Estimated by a model fitted to DFT

rutile (TiO2), germanium replacing a titanium atom next to an Y_Ti substitution by ML-HSE06 (remark: shallow levels aren't counted) → +1/0 level, VBM-referenced 0.39 eV
diamond, complex of Ga replacing a C atom and Mg replacing a C atom by surrogate HSE06 (remark: shallow levels aren't counted) → +1/0 thermodynamic level (from VBM) 1.11 eV
beta-Si3N4, As-on-N substitution immediately neighbouring Ge at a site normally held by Si by ML-predicted HSE06 (remark: shallow levels aren't counted) → E(+1/0) − E_VBM 1.13 eV
bixbyite In2O3, complex of a C atom occupying an O site and a Be interstitial by ML-predicted HSE06 (remark: shallow levels aren't counted) → transition level for +4/+2 relative to the VBM 1.88 eV
monoclinic ZrO2, Fe_Zr-Ge_Zr pair by surrogate HSE06 (remark: shallow levels aren't counted) → (-1/-2) level measured from the valence band maximum 3.29 eV
silicon, Si vacancy paired with interstitial Na by ML-estimated HSE06 (remark: shallow levels aren't counted) → energy of the +1/0 transition above the valence band top 0.23 eV
4H-SiC, Cl on C's site next to Te on C's site by ML-HSE06 (remark: shallow levels aren't counted) → E(+2/+1) − E_VBM 2.02 eV
monoclinic HfO2 (P21/c), substitutional phosphorus on the hafnium sublattice beside phosphorus on the hafnium site by estimated HSE06 (remark: shallow levels aren't counted) → -2/-4 level relative to the VBM 5.17 eV
wurtzite AlN, Mn on Al's site next to Zn on Al's site by ML-HSE06 (remark: shallow levels aren't counted) → transition level above valence band (-1/-2) 3.01 eV
hexagonal La2O3 (P-3m1), complex of N at a site normally held by O and C substituting for La at nearest-neighbour separation by ML-predicted HSE06 (remark: shallow levels aren't counted) → -4/-6 charge-state transition energy above the VBM 4.7 eV
zinc-blende InP (F-43m), first-neighbour pair formed by the Mg-on-In substitution and Li at a site normally held by In by surrogate HSE06 (remark: shallow levels aren't counted) → position of the -1/-2 level above the VBM 0.46 eV
zircon-type ZrSiO4, Ta at a Zr site beside substitutional As on the Zr sublattice by ML-predicted HSE06 (remark: shallow levels aren't counted) → transition level above valence band (0/-1) 5.23 eV
theta-Al2O3 (C2/m), nearest-neighbour pair of one Ba atom in place of a host Al atom and P occupying one O site by ML-estimated HSE06 (remark: shallow levels aren't counted) → position of the +2/0 level above the VBM 2.54 eV
beta-Ga2O3, C substituting for O immediately neighbouring one O atom in an interstitial position by ML-predicted HSE06 (remark: shallow levels aren't counted) → 0/-2 level relative to the VBM 3.79 eV
HfZrO4 (Pc), one Fe atom in an interstitial position and the Al-on-Zr substitution side by side, an ordered alloy by surrogate HSE06 (remark: shallow levels aren't counted) → transition level above valence band (+3/+2) 1.04 eV
zinc-blende SiGe, complex of substitutional W on the Si site and one Au atom in place of a host Ge atom at nearest-neighbour separation, an ordered alloy by estimated HSE06 (remark: shallow levels aren't counted) → location of ε(+1/0) above the valence band edge 0.23 eV